# Learned estimates of DFT results

With ML-r2SCANh, we obtain for Hg$_2$ZnSe$_3$ (Cc) an energy of formation of -0.49 eV/atom.
Calculations on a Be interstitial in K$_2$Na$_4$Be$_2$O$_5$ (P4$_2$/mnm) (in the growth regime where the defect forms most readily) with ML-r2SCAN with HSE06 band edges (remark: further charges may be stable) yield a formation energy with Fermi level in mid gap of 2.02 eV.
With ML-r2SCAN+D4, we obtain for NaZnF$_3$ (Cmcm) an energy of formation of -2.79 eV/atom.
With ML-r2SCAN, we obtain for Al$_3$Ni$_5$ (Amm2) a bulk modulus of 181 GPa.